Please note that all values here are machine-learned estimates of the indicated method's results, not actual calculations or measurements. Some random noise has been added.

The binding energy for a substitutional Mn atom paired with a single Be atom replacing Ge at nearest-neighbour distance in Ge (remark: all defects neutral), according to ML-estimated HSE06, is about -0.2 eV.
In the case of a single Ba atom replacing Si next to a single Ta interstitial in SiGe (F-43m), the pairing energy (isolated neutral defects minus neutral pair, positive if bound) from ML-estimated HSE06 is about 2.4 eV.
As for the nearest-neighbour pair of Mg occupying one Ge site and the H interstitial in germanium (remark: all defects neutral), the pair binding energy with ML-estimated HSE06 comes out at 2.1 eV.
For a system consisting of an extra Fe atom between lattice sites paired with an interstitial Hf atom at nearest-neighbour distance in germanium, the ML-estimated HSE06 pair dissociation energy (energy needed to split the neutral pair into isolated neutral defects) is 1.8 eV.
Density functional theory with ML-estimated HSE06 puts the total association energy (energy released when the vacancy and all dopants come together, all species neutral) for the vacancy-centred Sn3InV cluster in Ge at 2.7 eV.
Applied to one Sr atom in place of a host Ge atom and vanadium at a site normally held by Si on neighbouring sites in SiGe, ordered as zinc blende (the real alloy is random) (remark: all defects neutral), ML-estimated HSE06 gives the pairwise binding energy as about 3.0 eV.
ML-estimated HSE06 puts the interstitial-to-cluster binding energy for the Mo_i defect added to the dopant-decorated vacancy C3V in silicon (remark: all defects neutral) at 3.3 eV.
We consider the complex formed when the Cr interstitial joins a vacant site bordered by four P in substitutional positions in silicon, for which the ML-estimated HSE06 capture energy (drop in energy on adding one neutral interstitial to the neutral cluster) is about 2.1 eV.
The short answer is that the ML-estimated HSE06 pairing energy (isolated neutral defects minus neutral pair, positive if bound) for a substitutional Ca atom next to the Te_Ge substitutional defect in germanium is 2.3 eV.
The predicted binding energy (cost of moving the two defects far apart, all species neutral) for a defect pair in SiGe, ordered as zinc blende (the real alloy is random) with substitutional F on the Si site next to a single Hf interstitial, using ML-estimated HSE06, is about 3.0 eV.
This section concerns the first-neighbour pair formed by the Ag_i defect and a single Co interstitial in SiGe (remark: all defects neutral), whose pairwise binding energy in ML-estimated HSE06 is 0.42 eV.
Applied to the S_Si substitutional defect immediately neighbouring an interstitial Nb atom in SiGe, ML-estimated HSE06 gives the binding energy (energy released when two neutral defects form a neutral pair) as 1.2 eV.
Estimated total binding energy (energy released on assembling the neutral cluster from isolated neutral defects) for a vacancy whose nearest neighbours include one Al and three In in Ge (ML-estimated HSE06): 3.6 eV.
ML-estimated HSE06 predicts the association energy (energy released on pairing, with all species neutral) for the Ti interstitial with Ta at an interstitial site as its nearest neighbour in Ge to be about 1.6 eV.
ML-estimated HSE06 stepwise interstitial binding energy for the defect in germanium made by adding the Al_i defect to a cluster of two Se substituted next to a vacancy (remark: all defects neutral): 3.61 eV.
